Ba5Sr3O9 (R-3m) was studied in ML-r²SCAN, where its hole mass equals 2.04 m_e.

Tl2GeHfSe4 (C2/c) was studied in ML-r²SCAN+rVV10, where its hole mass equals 0.38 m_e.

Within ML-r²SCAN+rVV10, Cs2Na2ScAs2P15 (Ibam) is found to have a hole mass of 2.02 m_e.

Within ML-r²SCAN+rVV10, Fr6Rb9Ta5Se20 (P3) is found to have a hole mass of 11.5 m_e.

CaGeS2 (Pmc21) was studied in ML-r²SCAN, without spin-orbit coupling, averaged at 300 K, over all directions, where its mean hole mass equals 0.47 mₑ.

Within ML-r²SCAN+rVV10, TbNbO4 (terbium orthoniobate) (P2/c) is found to have a hole mass of 2.16 m_e.

Within ML-r²SCAN, Na4Y3PuBeS9 (P-1) is found to have a hole mass of 14.3 m_e.

Na2MgGe2O6 (Fdd2) was studied in ML-r²SCAN, where its hole mass equals 7.4 m_e.

Within ML-r²SCAN, Cs2NaIn3AsCl6F9 (Fm-3m) is found to have a hole mass of 4.9 m_e.

Within ML-r²SCAN, BaSrErSbO6 (Fm-3m) is found to have a hole mass of 2.05 m_e.

Within ML-r²SCAN, LaMgIO6 (P312) is found to have a hole mass of 5.6 m_e.

NaBaAlF6 (P-31c) was studied in ML-r²SCAN, where its hole mass equals 16.7 m_e.

InGa12Al3N16 (I-43m) was studied in ML-r²SCAN, where its hole mass equals 1.45 m_e.

Pb2AcIClF5 (C2) was studied in ML-r²SCAN+rVV10, where its hole mass equals 1.33 m_e.

Within ML-r²SCAN+rVV10, Tl2PdBr2Cl2 (Cmmm) is found to have a hole mass of 0.66 m_e.

NaMgGaSe3 (Cm) was studied in ML-r²SCAN+rVV10, where its hole mass equals 1.02 m_e.

Within ML-r²SCAN+rVV10, KIn2PPdSe4S5 (P42/mnm) is found to have a hole mass of 2.67 m_e.

Within ML-r²SCAN+U, Ca3Cr2O7 (I4/mmm) is found to have a hole mass of 2.85 m_e.

glaucochroite (MnCaSiO4) was studied in ML-r²SCAN+U, where its hole mass equals 9.4 m_e.

BiMnNbO5 (P-1) was studied in ML-r²SCAN+U, where its hole mass equals 11.4 m_e.

Sr3Si9B36C (R3m) was studied in ML-r²SCAN, where its hole mass equals 0.84 m_e.

Within ML-r²SCAN+rVV10, La2Sm3S5Br2F3 (P-1) is found to have a hole mass of 1.15 m_e.

Within ML-r²SCAN+rVV10, RbCrP2Se7 (C2) is found to have a hole mass of 2.92 m_e.

RaLi3Ge7W2N15 (P-1) was studied in ML-HSE06 with spin-orbit coupling where it matters, averaged at 300 K, over all directions, where its mean hole mass in HSE06 equals 2.84 mₑ.